Estimates for ideal, clean interfaces

Q: What does surrogate r²SCAN+rVV10 give for Pm-3m TiIr3(110) on Fm-3m RbI(110) (remark: this method failed a lab check: work of separation)?
A: The work of separation per unit area is 0.65 J m⁻².

Q: What does surrogate r²SCAN+rVV10 give for P312 SrGeTeO6(0001) on C2/c SnNb2O6(001)?
A: The work of separation per unit area is 0.63 J m⁻².

Q: What does surrogate r²SCAN+rVV10 give for the TiN (001)–RuO2 (110) interface (remark: this method has passed no lab check, and failed one on pairs that react)?
A: The interface separation energy is 2.69 J m⁻².

Q: What does surrogate r²SCAN+rVV10 give for Im-3m Nb(110) on C2/m TaTe2(20-1)?
A: The work of separation per unit area is 1.81 J m⁻².

Q: What does surrogate r²SCAN+rVV10 give for Fd-3m LuIr2(110) on P6/mmm BaAg5(11-21)?
A: The work of separation per unit area is 2.73 J m⁻².

Task: estimate the surrogate r²SCAN+rVV10 result for P63/mmc Be(0001) on R-3m Bi(0001).
Answer: work of separation per unit area 0.74 J m⁻²

Q: What does surrogate r²SCAN+rVV10 give for ZrH2 (112) (I4/mmm) deposited on Ti2O (01-11) (P-3m1)?
A: The work of separation per unit area is 2.15 J m⁻².

Task: estimate the surrogate r²SCAN+rVV10 result for Hg3S2Cl2 (100) (I213) deposited on YNiBi (100) (F-43m).
Answer: work of separation per unit area 1.78 J m⁻²

Q: What does surrogate r²SCAN+rVV10 give for CaTiO3 (001) (Pnma) deposited on Bi2O2Se (103) (I4/mmm)?
A: The work of separation per unit area is 0.96 J m⁻².

Q: What does surrogate r²SCAN+rVV10 give for the Os (0001)–CaMoO4 (112) interface (remark: this method failed a lab check: a work of adhesion's change between two substrates)?
A: The interface separation energy is 0.96 J m⁻².

Q: What does surrogate r²SCAN+rVV10 give for HfW2 (110) (Fd-3m) deposited on CsS (101) (Immm) (remark: this method failed a lab check: work of separation)?
A: The work of separation per unit area is 1.3 J m⁻².

Q: What does surrogate r²SCAN+rVV10 give for P6322 Ni3N(11-21) on Pnma InSbS3(001) (remark: this method failed a lab check: work of separation)?
A: The work of separation per unit area is 1.6 J m⁻².

Task: estimate the surrogate r²SCAN+rVV10 result for TaSb2 (20-1) (C2/m) deposited on Ta (100) (Im-3m).
Answer: work of separation per unit area 2.79 J m⁻²

Task: estimate the surrogate r²SCAN+rVV10 result for Pnnm CrB4(101) on R-3 La4Ti3O12(10-14) (remark: this method failed a lab check: work of separation).
Answer: work of separation per unit area 1.31 J m⁻²

Task: estimate the surrogate r²SCAN+rVV10 result for FeCo (110) (Pm-3m) deposited on Ta2C (01-11) (P-3m1).
Answer: work of separation per unit area 4.49 J m⁻²

Q: What does surrogate r²SCAN+rVV10 give for Pmmn Cu3Al(001) on Fm-3m NiSi2(111)?
A: The work of separation per unit area is 2.48 J m⁻².

Task: estimate the surrogate r²SCAN+rVV10 result for the TiN (001)–B-terminated Mo2B (001) interface (remark: this method has passed no lab check, and failed one on pairs that react).
Answer: interface separation energy 2.23 J m⁻²

Q: What does surrogate r²SCAN+rVV10 give for Pmmn Cu3Ge(100) on P63/mmc Nb2GaC(0001)?
A: The work of separation per unit area is 4.2 J m⁻².

Q: What does surrogate r²SCAN+rVV10 give for HfSe2 (0001) (P-3m1) deposited on MoSe2 (0001) (P63/mmc)?
A: The work of separation per unit area is 0.28 J m⁻².

Task: estimate the surrogate r²SCAN+rVV10 result for Pnma Pt3Ge2(001) on Pm-3n Nb3Te(111).
Answer: work of separation per unit area 3.29 J m⁻²

Q: What does surrogate r²SCAN+rVV10 give for Ti6O (10-10) (P-31c) deposited on HfMo2 (111) (Fd-3m)?
A: The work of separation per unit area is 5.18 J m⁻².

Q: What does surrogate r²SCAN+rVV10 give for Ti5Si3 (10-10) (P63/mcm) deposited on ScAlO3 (100) (Pnma) (remark: this method failed a lab check: work of separation)?
A: The work of separation per unit area is 2.64 J m⁻².

Task: estimate the surrogate r²SCAN+rVV10 result for Fm-3m Pt(100) on I-42d MgSiAs2(101) (remark: this method failed a lab check: work of separation).
Answer: work of separation per unit area 3.12 J m⁻²

Task: estimate the surrogate r²SCAN+rVV10 result for PdTe2 (0001) (P-3m1) deposited on Nb5Se4 (110) (I4/m).
Answer: work of separation per unit area 0.75 J m⁻²